Predictions of a model fitted to DFT for real and hypothetical materials.

Calculations on Ti3Fe4Ge2 (space group P-62m) with ML-r2SCAN meta-GGA (remark: without LO-TO splitting) yield a highest-frequency Γ mode without LO–TO splitting of 313 cm^-1.

With ML-evGW0, we obtain for MgV2O4(OH)4 (space group C2) an estimated bandgap energy of 6.2 eV.

Calculations on the In₀.₃₇₅Ga₀.₆₂₅As₀.₈₁₂₅Sb₀.₁₈₇₅/ZnTe interface on a (001) InP substrate with ML-HSE06 + spin-orbit coupling (remark: this method failed a lab check) yield a valence band step from ZnTe to In₀.₃₇₅Ga₀.₆₂₅As₀.₈₁₂₅Sb₀.₁₈₇₅ of 0.1 eV.

With ML-r2SCAN+rVV10 with HSE06 band edges, we obtain for the interface between Cu(111) and NaF(110) a barrier height Φ_Bn of 3.7 eV.

With ML-HSE06 + spin-orbit coupling, we obtain for the AlGaSb (Al fraction 0.1875)/AlP interface on a (001) AlSb substrate (remark: this method failed a lab check) a valence band step from AlP to Al₀.₁₈₇₅Ga₀.₈₁₂₅Sb of 0.8 eV.

Calculations on AgCu(BF₄)₂ (space group P3̄m1) with ML-r2SCAN meta-GGA yield a hole effective mass of 31 m_e.

With ML-r2SCAN+rVV10 with HSE06 band edges, we obtain for the interface between Ni(001) and corundum-type In₂O₃(112̄0) a barrier height Φ_Bn of -0.5 eV.

Calculations on Sc₅TiAl₄ (space group P4/mmm) with ML-r2SCAN meta-GGA yield a formation energy from the elements of -0.4 eV atom⁻¹.

With ML-r2SCAN+rVV10, we obtain for Ca3Cu2Br8 (space group C2/m) an estimated bandgap energy of 2.8 eV.

With ML-r2SCAN meta-GGA, we obtain for the (100) surface of NiAgPd2C4 (space group Imm2) an E_vac − E_F of 4.6 eV.

With ML-HSE06 hybrid DFT, we obtain for C10H13O11Pr (space group P-1) (remark: 4f levels left out) an estimated bandgap energy of 4.4 eV.

With ML-r2SCAN meta-GGA, we obtain for Y₂Fe₂C (space group R3̄m) an ω_p of 2.0 eV.

With ML-r2SCAN+U+rVV10, we obtain for CsK₃Mn₃F₁₂ (space group I4₁/amd) an estimated bandgap energy of 0.8 eV.

Calculations on ScAlNiIr3 (space group Imm2) with ML-r2SCAN meta-GGA yield a modulus of rigidity of 105 GPa.

Calculations on the interface between W(110) and LiNbO₃(112̄0) with ML-r2SCAN+rVV10 (remark: this method failed a lab check) yield a reversible work per unit area to separate the interface into two free surfaces of 2.2 J m⁻².

With ML-r2SCAN+rVV10, we obtain for non-crystalline 63.1Al₂O₃-31.1B₂O₃-5.8CaO (mol%) (remark: a learned potential made the glass) a density of 2.8 g/cm^3.